# Machine-learning estimates for materials that may not exist (not calculations)

Q: What does ML-r²SCAN+rVV10 with HSE06 band edges give for the hexagonal InGaO₃(0001)/cubic Cs₂TeBr₆(111) heterojunction?
A: The valence-band offset (film minus the substrate) is -1.30 eV.

Q: What does ML-r²SCAN+rVV10 with HSE06 band edges give for Immm RbO(001) on R-3m KErS2(10-14) (remark: 4f levels left out)?
A: The valence-band offset (film minus the substrate) is 2.41 eV.

Task: estimate the ML-r²SCAN+rVV10 with HSE06 band edges result for Pmc21 InGaN2(010) [wurtzite (10-10)] on Pbcm TlF(100).
Answer: valence-band offset (film minus the substrate) 1.06 eV

Q: What does ML-r²SCAN+rVV10 with HSE06 band edges give for the orthorhombic YCrO₃(100)/cubic AlAs(110) heterojunction?
A: The valence-band offset (film minus the substrate) is -2.14 eV.

Task: estimate the ML-r²SCAN+rVV10 with HSE06 band edges result for the tetragonal MgF₂(100)/orthorhombic Sr₂Nb₂O₇(010) heterojunction.
Answer: valence-band offset (film minus the substrate) -2.71 eV

Task: estimate the ML-r²SCAN+rVV10 with HSE06 band edges result for the hexagonal BN(0001)/SiC(111)B (F4̄3m) heterojunction.
Answer: valence-band offset (film minus the substrate) -1.69 eV

Q: What does ML-r²SCAN+rVV10 with HSE06 band edges give for the marcasite-type OsSb₂(010)/monoclinic Al₂O₃(100) heterojunction?
A: The valence-band offset (film minus the substrate) is 2.24 eV.

Task: estimate the ML-r²SCAN+rVV10 with HSE06 band edges result for the cubic La₂Hf₂O₇(110)/orthorhombic CaCl₂(010) heterojunction.
Answer: valence-band offset (film minus the substrate) 0.72 eV

Q: What does ML-r²SCAN+rVV10 with HSE06 band edges give for Fm-3m Xe(111) on Fdd2 PdF4(110)?
A: The valence-band offset (film minus the substrate) is 1.00 eV.

Task: estimate the ML-r²SCAN+rVV10 with HSE06 band edges result for Fd-3m MgAl2O4(110) on R-3 ZnPdF6(0001).
Answer: valence-band offset (film minus the substrate) 1.87 eV

Q: What does ML-r²SCAN+rVV10 with HSE06 band edges give for the rhombohedral Bi₂Te₂Se(0001)/orthorhombic CoAsS(010) heterojunction?
A: The valence-band offset (film minus the substrate) is 0.36 eV.

Task: estimate the ML-r²SCAN+rVV10 with HSE06 band edges result for the cubic NaBr(110)/hexagonal CdSe(101̄0) heterojunction.
Answer: valence-band offset (film minus the substrate) -1.59 eV

Task: estimate the ML-r²SCAN+rVV10 with HSE06 band edges result for the scheelite-type CaWO₄(001)/monoclinic AlNbO₄(001) heterojunction.
Answer: valence-band offset (film minus the substrate) -0.51 eV

Q: What does ML-r²SCAN+rVV10 with HSE06 band edges give for the InSe(0001) (P6̄m2)/monoclinic B₄C(010) heterojunction?
A: The valence-band offset (film minus the substrate) is 0.83 eV.

Q: What does ML-r²SCAN+rVV10 with HSE06 band edges give for P42/mnm TiO2(110) on Pmc21 ScAlN2(110) [wurtzite (10-10)], fit 2?
A: The valence-band offset (film minus the substrate) is -1.41 eV.

Task: estimate the ML-r²SCAN+rVV10 with HSE06 band edges result for the hexagonal Si₃N₄(101̄0)/tetragonal BaTiO₃(110) heterojunction.
Answer: valence-band offset (film minus the substrate) 1.74 eV

Q: What does ML-r²SCAN+rVV10 with HSE06 band edges give for the monoclinic Ta₂O₅(111)/rhombohedral KPrS₂(101̄4) heterojunction (remark: 4f levels left out)?
A: The valence-band offset (film minus the substrate) is -2.10 eV.

Q: What does ML-r²SCAN+rVV10 with HSE06 band edges give for the spinel MgSc₂S₄(100)/hexagonal MoTe₂(0001) heterojunction?
A: The valence-band offset (film minus the substrate) is -1.83 eV.

Task: estimate the ML-r²SCAN+rVV10 with HSE06 band edges result for the monoclinic Zn₃Mo₂O₉(102̄)/GeO₂(001) (P4₁2₁2) heterojunction.
Answer: valence-band offset (film minus the substrate) 1.20 eV

Q: What does ML-r²SCAN+rVV10 with HSE06 band edges give for the cubic antiperovskite Ca₃PN(100)/tetragonal Ba₂HfS₄(001) heterojunction?
A: The valence-band offset (film minus the substrate) is 2.05 eV.

Q: What does ML-r²SCAN+rVV10 with HSE06 band edges give for the cubic BAs(111)A/hexagonal Al₅C₃N(0001) heterojunction?
A: The valence-band offset (film minus the substrate) is 1.68 eV.

Task: estimate the ML-r²SCAN+rVV10 with HSE06 band edges result for Fm-3m RbI(110) on I-42d ZnGeP2(100).
Answer: valence-band offset (film minus the substrate) -1.46 eV

Task: estimate the ML-r²SCAN+rVV10 with HSE06 band edges result for I4/mmm Ba3In2O6(001) on Amm2 SrNb6O16(010).
Answer: valence-band offset (film minus the substrate) 0.57 eV

Task: estimate the ML-r²SCAN+rVV10 with HSE06 band edges result for P-3m1 SrMg2Sb2(0001) on P-1 Te3SeO8(001).
Answer: valence-band offset (film minus the substrate) 3.26 eV

Task: estimate the ML-r²SCAN+rVV10 with HSE06 band edges result for the rhombohedral Al₂O₃(0001)/cubic C(110) heterojunction, coincidence cell 2.
Answer: valence-band offset (film minus the substrate) -0.63 eV

Q: What does ML-r²SCAN+rVV10 with HSE06 band edges give for the orthorhombic BiInO₃(110)/tetragonal Cu₂ZnGeSe₄(001) heterojunction?
A: The valence-band offset (film minus the substrate) is -1.92 eV.

Q: What does ML-r²SCAN+rVV10 with HSE06 band edges give for the rhombohedral CuGaO₂(011̄2)/hexagonal CdS(101̄0) heterojunction?
A: The valence-band offset (film minus the substrate) is 0.53 eV.

Q: What does ML-r²SCAN+rVV10 with HSE06 band edges give for the hexagonal CaTa₄O₁₁(112̄0)/hexagonal ZnO(0001)B heterojunction, coincidence cell 2?
A: The valence-band offset (film minus the substrate) is -0.59 eV.

Q: What does ML-r²SCAN+rVV10 with HSE06 band edges give for the tetragonal AlInAs₂(100) [zincblende (110)]/zircon-type HfSiO₄(100) heterojunction?
A: The valence-band offset (film minus the substrate) is 4.37 eV.

Task: estimate the ML-r²SCAN+rVV10 with HSE06 band edges result for P63/mmc BaNiO3(11-20) on Ia-3 Sc2O3(100).
Answer: valence-band offset (film minus the substrate) -0.17 eV

Task: estimate the ML-r²SCAN+rVV10 with HSE06 band edges result for the orthorhombic BaI₂(100)/rhombohedral Ca₂AsI(0001) heterojunction.
Answer: valence-band offset (film minus the substrate) -1.74 eV

Task: estimate the ML-r²SCAN+rVV10 with HSE06 band edges result for the tetragonal Cs₂HgO₂(110)/hexagonal CuScO₂(112̄0) heterojunction.
Answer: valence-band offset (film minus the substrate) -1.43 eV